Approximate values from a learned model for possibly hypothetical materials.

ML-DFT-r2SCAN gives TaAlZn3Si8Ge2W4 [I4/mmm] a mean atomic volume of 14.2 A^3/atom.
ML-DFT-r2SCAN predicts that Sr4Ni7Ge8Pt [Pc] has a mean atomic volume of 17.8 A^3/atom.
ML-DFT-r2SCAN predicts that Sc<sub>2</sub>Co<sub>2</sub>B [C2/c] has a mean atomic volume of 13.6 A^3/atom.
ML-DFT-r2SCAN gives MgTi<sub>3</sub>Co<sub>4</sub> [Im-3m] a mean atomic volume of 13.1 A^3/atom.
ML-DFT-r2SCAN predicts that V<sub>8</sub>Cu<sub>16</sub>Pd<sub>21</sub>Pt<sub>3</sub> [P4<sub>2</sub>/mmc] has a mean atomic volume of 13.6 A^3/atom.
ML-r2SCAN+rVV10 gives Zr<sub>2</sub>CN<sub>4</sub> [Pnma] a mean atomic volume of 12.5 A^3/atom.
ML-DFT-r2SCAN gives VCrC<sub>2</sub> [P6<sub>3</sub>/mmc] a mean atomic volume of 8.85 A^3/atom.
ML-r2SCAN+rVV10 gives Ba<sub>5</sub>Ca<sub>3</sub>Se<sub>8</sub> [R-3m] a mean atomic volume of 32.4 A^3/atom.
ML-DFT-r2SCAN gives PdPtAu<sub>6</sub> [P4/mmm] a mean atomic volume of 16.8 A^3/atom.
ML-DFT-r2SCAN gives Sc<sub>4</sub>CuPt<sub>2</sub>Zn [R-3m] a mean atomic volume of 17.6 A^3/atom.
ML-DFT-r2SCAN predicts that Li2Al7Au9O26 [Cmmm] has a mean atomic volume of 10.9 A^3/atom.
ML-DFT-r2SCAN predicts that Sr2(SO4)2·H2O [P31] has a mean atomic volume of 12.7 A^3/atom.